Estimates for ideal, clean interfaces

{"compound": "P63/mmc MnSb(10-10) on Pm-3m CsAu(110)", "method": "surrogate r²SCAN+rVV10", "remark": "this method failed a lab check: work of separation", "work of separation [J/m²]": 0.8}
{"compound": "tetragonal Sn (100) on a fluorite CaF2 (111) substrate", "method": "surrogate r²SCAN+rVV10", "remark": "this method failed a lab check: work of separation", "work of separation [J/m²]": 0.3}
{"compound": "P-3m1 TiSe2(0001) on P-3m1 Er2O2Se(0001)", "method": "surrogate r²SCAN+rVV10", "remark": "this method failed a lab check: work of separation", "work of separation [J/m²]": 0.4}
{"compound": "trigonal MgBe2N2 (0001) on a rhombohedral B (10-11) substrate", "method": "surrogate r²SCAN+rVV10", "work of separation [J/m²]": 2.4}
{"compound": "β-ThCl4 (101) on an orthorhombic KCuO2 (010) substrate", "method": "surrogate r²SCAN+rVV10", "work of separation [J/m²]": 0.2}
{"compound": "cubic RhSi (110) on an orthorhombic Pd3S (110) substrate", "method": "surrogate r²SCAN+rVV10", "work of separation [J/m²]": 3.3}
{"compound": "cubic SrS (100) on a cubic TiPtSn (110) substrate", "method": "surrogate r²SCAN+rVV10", "work of separation [J/m²]": 1.1}
{"compound": "hexagonal Mg (10-11) on a rock-salt PaN (111) substrate", "method": "surrogate r²SCAN+rVV10", "work of separation [J/m²]": 2.1}
{"compound": "CsCl-type TbZn (110) on a cubic V3Sb (110) substrate", "method": "surrogate r²SCAN+rVV10", "work of separation [J/m²]": 3.5}
{"compound": "fcc Cu (111) on a rhombohedral PtTe (0001) substrate", "method": "surrogate r²SCAN+rVV10", "work of separation [J/m²]": 1.5}
{"compound": "Fd-3m YPt2(111) on P4/mcc NbTe4(111)", "method": "surrogate r²SCAN+rVV10", "work of separation [J/m²]": 2.5}
{"compound": "cubic Mo3Si (111) on a rhombohedral RbSmO2 (0001) substrate", "method": "surrogate r²SCAN+rVV10", "remark": "this method failed a lab check: work of separation", "work of separation [J/m²]": 0.6}
{"compound": "Pm-3m TiIr3(110) on R-3m BaNiF6(11-20)", "method": "surrogate r²SCAN+rVV10", "remark": "this method failed a lab check: work of separation", "work of separation [J/m²]": 2.7}
{"compound": "cubic TiC (100) on a C49 ZrSi2 (010) substrate", "method": "surrogate r²SCAN+rVV10", "work of separation [J/m²]": 2.7}
{"compound": "Pm-3n V3Ge(111) on Fm-3m CaF2(111)", "method": "surrogate r²SCAN+rVV10", "remark": "this method failed a lab check: work of separation", "work of separation [J/m²]": 1.5}
{"compound": "tetragonal Nb5Si3 (110) on a hexagonal Cr2AlC (0001) substrate", "method": "surrogate r²SCAN+rVV10", "work of separation [J/m²]": 4.8}
{"compound": "Td-TaIrTe4 (001) on a cubic ScS (100) substrate", "method": "surrogate r²SCAN+rVV10", "work of separation [J/m²]": 0.6}
{"compound": "P-62m TaN(10-11) on P63/mcm Hf5Si3(10-10)", "method": "surrogate r²SCAN+rVV10", "work of separation [J/m²]": 3.8}
{"compound": "cubic ScSe (100) on a cubic V3Si (100) substrate", "method": "surrogate r²SCAN+rVV10", "work of separation [J/m²]": 1.9}
{"compound": "tetragonal BaHI (001) on a cubic BP (110) substrate", "method": "surrogate r²SCAN+rVV10", "work of separation [J/m²]": 0.3}
{"compound": "cubic InP (110) on a rhombohedral KTbS2 (10-14) substrate", "method": "surrogate r²SCAN+rVV10", "work of separation [J/m²]": 0.6}
{"compound": "hexagonal Tb (10-11) on a TiO2 (101) (I4_1/amd) substrate", "method": "surrogate r²SCAN+rVV10", "remark": "this method failed a lab check: work of separation", "work of separation [J/m²]": 2.7}
{"compound": "tetragonal TiGa3 (112) on an α-Pt2Si (112) substrate", "method": "surrogate r²SCAN+rVV10", "work of separation [J/m²]": 2.9}
{"compound": "413 MAX phase AlTi4N3 (0001) on a cubic BeSe (100) substrate", "method": "surrogate r²SCAN+rVV10", "remark": "this method failed a lab check: work of separation", "work of separation [J/m²]": 2.1}
{"compound": "trigonal La2O2S (01-11) on a tetragonal ZnGa2Se4 (001) substrate", "method": "surrogate r²SCAN+rVV10", "work of separation [J/m²]": 1}
{"compound": "C15 LuIr2 (111) on a bcc Ra (110) substrate", "method": "surrogate r²SCAN+rVV10", "work of separation [J/m²]": 2.4}
{"compound": "body-centered tetragonal In (001) on a L10 MnPt (101) substrate", "method": "surrogate r²SCAN+rVV10", "work of separation [J/m²]": 2.1}
{"compound": "cubic InP (100) on an orthorhombic CrSBr (001) substrate", "method": "surrogate r²SCAN+rVV10", "work of separation [J/m²]": 0.2}
{"compound": "tetragonal Ti3Ge (110) on a fcc Th (100) substrate", "method": "surrogate r²SCAN+rVV10", "work of separation [J/m²]": 2.7}
{"compound": "cubic AuZn (100) on an orthorhombic ZnSb (100) substrate", "method": "surrogate r²SCAN+rVV10", "remark": "this method failed a lab check: work of separation", "work of separation [J/m²]": 1.2}
{"compound": "Pnnm PtGe2(110) on P63/mmc WSe2(0001)", "method": "surrogate r²SCAN+rVV10", "remark": "this method failed a lab check: work of separation", "work of separation [J/m²]": 0.3}
{"compound": "Ta(110) on MoO2(−101) (tugarinovite structure)", "method": "surrogate r²SCAN+rVV10", "remark": "this method has passed no lab check, and failed one on pairs that react", "work of separation [J/m²]": 4}